Mg0.8Sc0.2O1.1 in contact with GaN; ML-r²SCAN with hybrid band edges (remark: a learned potential made the glass; this method failed a lab check); conduction-band offset ΔEc (Mg0.8Sc0.2O1.1 relative to GaN) 1.15 eV
La0.6Be0.4O1.24N0.31 in contact with 4H-SiC; ML-r²SCAN with hybrid band edges (remark: a learned potential made the glass; this method failed a lab check); conduction-band offset ΔEc (La0.6Be0.4O1.24N0.31 relative to 4H-SiC) 0.28 eV
Tm0.6Al0.4O1.5 in contact with 4H-SiC; ML-r²SCAN with hybrid band edges (remark: a learned potential made the glass; this method failed a lab check; 4f levels left out); conduction-band offset ΔEc (Tm0.6Al0.4O1.5 relative to 4H-SiC) 0.58 eV
Ta0.6Ge0.4O2.3 in contact with In2AsP; ML-r²SCAN with hybrid band edges (remark: a learned potential made the glass; this method failed a lab check); conduction-band offset ΔEc (Ta0.6Ge0.4O2.3 relative to In2AsP) 2.44 eV
amorphous Zr0.7P0.3O2.15 on monolayer MoS2; ML-r²SCAN with hybrid band edges (remark: a learned potential made the glass; this method failed a lab check); conduction-band offset ΔEc (Zr0.7P0.3O2.15 relative to MoS2) 2.01 eV
Zr0.8Ge0.2O1.2 in contact with GaN; ML-r²SCAN with hybrid band edges (remark: a learned potential made the glass; this method failed a lab check); conduction-band offset ΔEc (Zr0.8Ge0.2O1.2 relative to GaN) 1.09 eV
amorphous Tm0.9La0.1O1.5 on monolayer MoS2; ML-r²SCAN with hybrid band edges (remark: a learned potential made the glass; this method failed a lab check; 4f levels left out); conduction-band offset ΔEc (Tm0.9La0.1O1.5 relative to MoS2) 3.39 eV
amorphous BBiO3 on Si; ML-r²SCAN with hybrid band edges (remark: a learned potential made the glass; this method failed a lab check); conduction-band offset ΔEc (BBiO3 relative to Si) 0.84 eV
Zr0.7Lu0.3O1.13N0.48 in contact with 4H-SiC; ML-r²SCAN with hybrid band edges (remark: a learned potential made the glass; this method failed a lab check); conduction-band offset ΔEc (Zr0.7Lu0.3O1.13N0.48 relative to 4H-SiC) -0.27 eV
amorphous P0.7Zn0.3O2.05 on InAlAs2; ML-r²SCAN with hybrid band edges (remark: a learned potential made the glass; this method failed a lab check); conduction-band offset ΔEc (P0.7Zn0.3O2.05 relative to InAlAs2) 2.76 eV
amorphous Al1O0.91N0.39 on 4H-SiC; ML-r²SCAN with hybrid band edges (remark: a learned potential made the glass; this method failed a lab check); conduction-band offset ΔEc (Al1O0.91N0.39 relative to 4H-SiC) 0.57 eV
Ti0.6Ga0.4O1.8 in contact with GaAs; ML-r²SCAN with hybrid band edges (remark: a learned potential made the glass; this method failed a lab check); conduction-band offset ΔEc (Ti0.6Ga0.4O1.8 relative to GaAs) 0.87 eV
Nb0.7Al0.3O2.2 in contact with GaAs; ML-r²SCAN with hybrid band edges (remark: a learned potential made the glass; this method failed a lab check); conduction-band offset ΔEc (Nb0.7Al0.3O2.2 relative to GaAs) 0.83 eV
Si0.8Ti0.2O2 in contact with 3C-SiC; ML-r²SCAN with hybrid band edges (remark: a learned potential made the glass; this method failed a lab check); conduction-band offset ΔEc (Si0.8Ti0.2O2 relative to 3C-SiC) 2.39 eV
Cd2Ta2O7 in contact with GaN; ML-r²SCAN with hybrid band edges (remark: a learned potential made the glass; this method failed a lab check); conduction-band offset ΔEc (Cd2Ta2O7 relative to GaN) 0.63 eV
Zr0.9Hf0.1O1.71N0.19 in contact with ML WS2; ML-r²SCAN with hybrid band edges (remark: a learned potential made the glass; this method failed a lab check); conduction-band offset ΔEc (Zr0.9Hf0.1O1.71N0.19 relative to WS2) 1.35 eV
Yb0.7Ga0.3O1.5 in contact with 4H-SiC; ML-r²SCAN with hybrid band edges (remark: a learned potential made the glass; this method failed a lab check); conduction-band offset ΔEc (Yb0.7Ga0.3O1.5 relative to 4H-SiC) 0.02 eV
Al0.6Zr0.4O1.7 in contact with InAs; ML-r²SCAN with hybrid band edges (remark: a learned potential made the glass; this method failed a lab check); conduction-band offset ΔEc (Al0.6Zr0.4O1.7 relative to InAs) 3.41 eV
Ba0.6La0.4O1.2 in contact with ML MoS2; ML-r²SCAN with hybrid band edges (remark: a learned potential made the glass; this method failed a lab check); conduction-band offset ΔEc (Ba0.6La0.4O1.2 relative to MoS2) 3.12 eV
amorphous Hf0.8Tb0.2O1.9 on GaN; ML-r²SCAN with hybrid band edges (remark: a learned potential made the glass; this method failed a lab check; 4f levels left out); conduction-band offset ΔEc (Hf0.8Tb0.2O1.9 relative to GaN) 1.82 eV
Ba0.5Zn0.5O0.73N0.18 in contact with ML MoTe2; ML-r²SCAN with hybrid band edges (remark: a learned potential made the glass; this method failed a lab check); conduction-band offset ΔEc (Ba0.5Zn0.5O0.73N0.18 relative to MoTe2) 1.58 eV
Hf0.6Zr0.4O2 in contact with Si; ML-r²SCAN with hybrid band edges (remark: a learned potential made the glass; this method failed a lab check); conduction-band offset ΔEc (Hf0.6Zr0.4O2 relative to Si) 1.31 eV
Ta0.6Ge0.4O2.3 in contact with ML MoSe2; ML-r²SCAN with hybrid band edges (remark: a learned potential made the glass; this method failed a lab check); conduction-band offset ΔEc (Ta0.6Ge0.4O2.3 relative to MoSe2) 0.84 eV
Ba0.9Ge0.1O1.1 in contact with GaN; ML-r²SCAN with hybrid band edges (remark: a learned potential made the glass; this method failed a lab check); conduction-band offset ΔEc (Ba0.9Ge0.1O1.1 relative to GaN) 0.89 eV